Estimated by a model fitted to DFT

Ti$_9$Se$_2$(100)/Pr$_2$O$_2$S(0001) junction by surrogate r²SCAN+rVV10 (remark: this method failed a lab check: work of separation) -> work of separation 1.8 J/m²
Ce(111) on a C-terminated ζ-Fe2N-type W$_2$C(110) substrate by surrogate r²SCAN+rVV10 (remark: this method has passed no lab check, and failed one on pairs that react) -> work of separation 4.1 J/m²